Machine-learning estimates, not calculations

Q: What does ML-r2SCAN+rVV10 give for C2/m BiSe2(10-1) on P42/ncm AuI(001)?
A: The work of separation is 0.2 J/m².